Approximate values: calculated results with some random noise added.

For the metastable (0/−1) charge transition level above the VBM of F on C's site next to Mg on Si's site in 4H-SiC (P63mc), approximate DFT-HSE06 yields 1.6 eV.
Approximate DFT-HSE06 puts the metastable (+3/+2) charge transition level above the VBM for a defect pair of N substituting for O and a Ga self-interstitial in β-Ga2O3 (C2/m, No. 12) at about -0.26 eV.
Note on a defect pair of F substituting for O and Sr substituting for Hf in monoclinic HfO2 (P2_1/c, No. 14): metastable (0/−1) charge transition level above the VBM with approximate DFT-r2SCAN is about -0.1 eV.
The approximate DFT-r2SCAN result for the metastable (0/−1) charge transition level above the VBM of a defect pair of Cl substituting for O and La substituting for Al in corundum (Al2O3) (remark: Cl_O–La_Al(-1) has rearranged away from the named sites; the host may rearrange around Cl_O–La_Al(-1)) is 6.9 eV.
If approximate DFT-r2SCAN is used for Si on Hf's site next to a vacancy of Hf in HfSiO4 (I41/amd), the resulting metastable (−2/−3) charge transition level above the VBM is about 1.1 eV.
Method: approximate DFT-r2SCAN; property: metastable (−1/−2) charge transition level above the VBM; structure: a defect pair of a Hf vacancy defect and an O vacancy defect in HfO2 (Pca2_1, No. 29); value: about 0.67 eV.
Entry for Ge on Si's site next to interstitial Na in α-quartz SiO2 (P3221) (remark: the host may rearrange around Ge_Si–Na_i(-1)): approximate DFT-r2SCAN metastable (0/−1) charge transition level above the VBM = 4.4 eV.
Property: metastable (+1/0) charge transition level above the VBM; system: Al on Hf's site next to Al on Hf's site in monoclinic HfO2 (P21/c); approximate DFT-HSE06 value: 0.49 eV.
For F on O's site next to a vacancy of Sr in tetragonal SrTiO3 (I4/mcm) (remark: sensitive to the host's soft mode; the perfect host can distort, which the reference lacks), approximate DFT-HSE06 gives the metastable (+1/0) charge transition level above the VBM as 1.36 eV.
Approximate DFT-HSE06 metastable (+2/+1) charge transition level above the VBM for a defect pair of Cl substituting for S and interstitial H in molybdenite (MoS2) (P6_3/mmc, No. 194): about 0.6 eV.
Property: metastable (+1/0) charge transition level above the VBM; system: a defect pair of a S vacancy defect and interstitial H in zinc blende ZnS; approximate DFT-r2SCAN value: about 2.51 eV.
Next is a defect pair of S substituting for P and interstitial H in zinc blende InP (F-43m, No. 216), where approximate DFT-HSE06 puts the metastable (+1/0) charge transition level above the VBM at 0.30 eV.
The entry for a Sn vacancy defect in rutile SnO2 (remark: the host may rearrange around v_Sn(-1); v_Sn can rearrange into a lower defect) records the approximate DFT-HSE06 metastable (−1/−2) charge transition level above the VBM as about 2.8 eV.
With exchange and correlation described by approximate DFT-r2SCAN, the metastable (+1/0) charge transition level above the VBM for a defect pair of C substituting for O and Ge substituting for Zr in baddeleyite (ZrO2) is about 2.7 eV.
